Estimates from a network trained on simulations for real and hypothetical materials (not simulated directly).

With ML-r²SCAN, we obtain for Ca2LaSc7N10 (R-3m) a plasma frequency of 2.40 eV.
Calculations on rubidium chromium silver chloride (Rb3Cr2AgCl9) (Amm2, no. 38) with ML-r2SCAN+U+rVV10 yield a plasma frequency of 1.05 eV.
Calculations on La3Mg8Mn7Ni36 (Pmm2) with ML-r²SCAN yield a plasma frequency of 2.53 eV.
With ML-r²SCAN, we obtain for the Ti-Pd-Au compound TiPd6Au2 (C2/m, no. 12) a plasma frequency of 3.63 eV.
Calculations on yttrium rhodium zinc silicide (Y2RhZn4Si3) (P-4m2, no. 115) with ML-r²SCAN yield a plasma frequency of 3.77 eV.
With ML-r²SCAN, we obtain for the La-Ni-In compound La2Ni2In (Aem2, no. 39) a plasma frequency of 3.18 eV.
Calculations on the Mo-Mn-Fe compound MoMnFe2 (F-43m, no. 216) with ML-r²SCAN yield a plasma frequency of 3.95 eV.
Calculations on the Ba-Al-Ga-Ni compound Ba2AlGa3Ni10 (C2/c, no. 15) with ML-r²SCAN yield a plasma frequency of 2.45 eV.
With ML-r²SCAN, we obtain for the Cs-Sc-Pt-Sn compound CsSc3Pt2Sn (I4/mmm, no. 139) a plasma frequency of 2.49 eV.
With ML-r²SCAN, we obtain for the Ce-Ir-Co-Ga compound Ce2Ir3CoGa4 (P-4m2, no. 115) a plasma frequency of 2.64 eV.
With ML-r²SCAN, we obtain for the Pu-Fe-Al compound PuFeAl4 (Pmma, no. 51) a plasma frequency of 1.52 eV.
Calculations on SrCa2Au2 (P4/mbm) with ML-r²SCAN yield a plasma frequency of 3.35 eV.
With ML-r²SCAN, we obtain for YAl (Pnma) a plasma frequency of 2.72 eV.
Calculations on Sr2ZnSnN (P21/m) with ML-r2SCAN+rVV10 yield a plasma frequency of 2.56 eV.
Calculations on Ni4SiB (Pnma, no. 62) with ML-r²SCAN yield a plasma frequency of 3.39 eV.
Calculations on the Mg-Rh-Zn compound Mg3RhZn8 (R3m, no. 160) with ML-r²SCAN yield a plasma frequency of 3.99 eV.
With ML-r2SCAN, from the Fermi surface, we obtain for lithium magnesium niobium germanide (LiMg2NbGe3) (P4/m, no. 83) a mean plasma frequency of 2.92 eV.
With ML-r²SCAN, we obtain for the Zr-Sc-Ni-Bi compound Zr3Sc24Ni16Bi8 (Cmc21, no. 36) a plasma frequency of 1.43 eV.
Calculations on the In-Cu-Ni-Au compound In6CuNiAu2 (R3, no. 146) with ML-r²SCAN yield a plasma frequency of 5.71 eV.
With ML-r²SCAN, we obtain for the Y-Mg-Pt-Ga compound YMgPt2Ga2 (P-3m1, no. 164) a plasma frequency of 5.92 eV.
With ML-r²SCAN, we obtain for Au2CrNiIr2Al2 (P-4m2) a plasma frequency of 3.28 eV.
Calculations on the Y-Pd-Tl compound YPd5Tl2 (I4/mmm, no. 139) with ML-r²SCAN yield a plasma frequency of 3.70 eV.
Calculations on the Y-Zn-Pt compound Y2ZnPt2 (P-3, no. 147) with ML-r²SCAN yield a plasma frequency of 3.33 eV.
With ML-r2SCAN, from the Fermi surface, we obtain for the Lu-Co-Ga compound Lu2CoGa3 (P63/mmc, no. 194) a mean plasma frequency of 2.13 eV.